Te31.2La4.7O53.9N10.3 glass by an ML model of a learned potential → mass density (ρ) 4.90 g/cm3
S-As-Ge glass (35 at.% As and 26 at.% Ge, balance S) by an ML model of a learned potential → mass density (ρ) 3.60 g/cm3
(La0.56Ga0.29Sc0.15)2O3 glass by an ML model of a learned potential → mass density (ρ) 5.32 g/cm3
Se-S-Ga-Sb glass (30 at.% S, 13 at.% Ga and 6 at.% Sb, balance Se) by an ML model of a learned potential → mass density (ρ) 3.87 g/cm3
Se-As-Ge glass (33 at.% As and 10 at.% Ge, balance Se) by an ML model of a learned potential → mass density (ρ) 4.15 g/cm3
Sb-S-Ga-Si glass (31 at.% S, 28 at.% Ga and 8 at.% Si, balance Sb) by an ML model of a learned potential → mass density (ρ) 4.45 g/cm3
Si24.2Ta11.4O39.3N25.1 glass by an ML model of a learned potential → mass density (ρ) 4.46 g/cm3
S-Ge-Mg glass (24 at.% Ge and 18 at.% Mg, balance S) by an ML model of a learned potential → mass density (ρ) 2.82 g/cm3
yttrium silicon lanthanum oxide glass (Y0.5Si0.43La0.07O1.715) by an ML model of a learned potential → mass density (ρ) 4.20 g/cm3
Se-Ga-Sb glass (34 at.% Ga and 13 at.% Sb, balance Se) by an ML model of a learned potential → mass density (ρ) 4.86 g/cm3
amorphous Ge53Sb3Si3Se29S12 by an ML model of a learned potential → mass density (ρ) 4.41 g/cm3
silicon strontium oxide glass (Si0.57Sr0.43O1.57) by an ML model of a learned potential → mass density (ρ) 3.36 g/cm3
Si19.8La10.8Al8.1O47.8N13.5 glass by an ML model of a learned potential → mass density (ρ) 3.93 g/cm3
titanium silicon gallium oxide glass (Ti0.5Si0.3Ga0.2O1.9) by an ML model of a learned potential → mass density (ρ) 3.47 g/cm3
Al15.2Si13.7Y9.1O58.3N3.7 glass by an ML model of a learned potential → mass density (ρ) 3.32 g/cm3
amorphous Ga80Al20 oxide by an ML model of a learned potential → mass density (ρ) 4.05 g/cm3
Al38.2Mg6.2O39.4N16.1 glass by an ML model of a learned potential → mass density (ρ) 2.94 g/cm3
As-Se-Si-Ge glass (39 at.% Se, 12 at.% Si and 6 at.% Ge, balance As) by an ML model of a learned potential → mass density (ρ) 3.95 g/cm3
Si25.7Ta7.2O62.4N4.7 glass by an ML model of a learned potential → mass density (ρ) 3.36 g/cm3
(Ti0.68Si0.32)O2 glass by an ML model of a learned potential → mass density (ρ) 3.43 g/cm3
amorphous Ge25Sb11Te38S26 by an ML model of a learned potential → mass density (ρ) 4.63 g/cm3
Al-Ti-La-Si-O glass (cation ratio Al:Ti:La:Si = 76:8:9:7) by an ML model of a learned potential → mass density (ρ) 3.38 g/cm3
silicon strontium aluminum oxide glass (Si0.46Sr0.33Al0.21O1.565) by an ML model of a learned potential → mass density (ρ) 3.20 g/cm3
silicon tantalum aluminum oxide glass (Si0.48Ta0.38Al0.14O2.12) by an ML model of a learned potential → mass density (ρ) 4.06 g/cm3